Learned estimates of DFT results for real and hypothetical materials (not simulated directly):

compound  method  remark  Φ_Bn [eV]
tetragonal VNi3(112) on a tetragonal NaN3(101) substrate  ML-r2SCAN+rVV10 with HSE06 band edges  this method failed a lab check  2.45
trigonal HfTe2(0001) on a tetragonal SnO2(110) substrate  ML-r2SCAN+rVV10 with HSE06 band edges  this method failed a lab check  -0.23
P6/mmm AlB2(10-11) on Fm-3m CdO(100)  ML-r2SCAN+rVV10 with HSE06 band edges  this method failed a lab check  -1.05
Pm-3n V3Sn(111) on Pnma Ca2SiO4(010), fit 2  ML-r2SCAN+rVV10 with HSE06 band edges  this method failed a lab check  1.37
cubic ScPt3(110) on a tetragonal AgAlSe2(101) substrate  ML-r2SCAN+rVV10 with HSE06 band edges  this method failed a lab check  1.13
fcc Pt(100) on a monoclinic HfSe3(001) substrate  ML-r2SCAN+rVV10 with HSE06 band edges  this method failed a lab check  0.14
antiperovskite Ti3InN(110) on a cubic BaS(100) substrate  ML-r2SCAN+rVV10 with HSE06 band edges  this method failed a lab check  0.17
AlB2-type YSi2(10-10) on a tetragonal Ca2ZnN2(001) substrate  ML-r2SCAN+rVV10 with HSE06 band edges  this method failed a lab check  0.59
cubic ZrB12(111) on a tetragonal Ga2Te5(100) substrate  ML-r2SCAN+rVV10 with HSE06 band edges  this method failed a lab check  0.95
AlB2-type ThNi2(0001) on an orthorhombic Ca2Si(100) substrate  ML-r2SCAN+rVV10 with HSE06 band edges  this method failed a lab check  0.48
cubic ScS(100) on a rhombohedral RbSmO2(0001) substrate  ML-r2SCAN+rVV10 with HSE06 band edges  this method failed a lab check; 4f levels left out  4.30
Im-3m Cr(100) on P63/mmc YCuO2(11-22)  ML-r2SCAN+rVV10 with HSE06 band edges  this method failed a lab check  1.70
B20 PdGa(100) on an orthorhombic Si2N2O(110) substrate  ML-r2SCAN+rVV10 with HSE06 band edges  this method failed a lab check  4.25
tetragonal Mo5Si3(101) on a cubic Ge(110) substrate  ML-r2SCAN+rVV10 with HSE06 band edges  this method failed a lab check  0.60
fcc Au(111) on a tetragonal PrOI(001) substrate  ML-r2SCAN+rVV10 with HSE06 band edges  this method failed a lab check; 4f levels left out  1.92
tetragonal Zr2Ni(110) on an orthorhombic ScAlN2(100) [wurtzite (11-20)] substrate  ML-r2SCAN+rVV10 with HSE06 band edges  this method failed a lab check  1.55
Fm-3m PrH2(110) on Ama2 Sr2GeSe4(010)  ML-r2SCAN+rVV10 with HSE06 band edges  this method failed a lab check; 4f levels left out  0.32
cubic FeRh(100) on a cubic InAs(110) substrate  ML-r2SCAN+rVV10 with HSE06 band edges  this method failed a lab check  -0.37
bcc Cr(100) on a tetragonal BPO4(100) substrate  ML-r2SCAN+rVV10 with HSE06 band edges  this method failed a lab check  3.57
hexagonal Zn(10-10) on a rhombohedral InF3(11-20) substrate, fit 3  ML-r2SCAN+rVV10 with HSE06 band edges  this method failed a lab check  0.59
monoclinic TaSe3(10-1) on a C-type Dy2O3(110) substrate  ML-r2SCAN+rVV10 with HSE06 band edges  this method failed a lab check; 4f levels left out  3.49
cubic Pd3Sn(110) on a tetragonal AlInAs2(100) [zincblende (110)] substrate, fit 4  ML-r2SCAN+rVV10 with HSE06 band edges  this method failed a lab check  0.78
bct Pa(101) on a rock-salt MgO(100) substrate  ML-r2SCAN+rVV10 with HSE06 band edges  this method failed a lab check  2.10
hexagonal LaZn5(11-21) on a tetragonal Zr3GeO8(001) substrate  ML-r2SCAN+rVV10 with HSE06 band edges  this method failed a lab check  1.14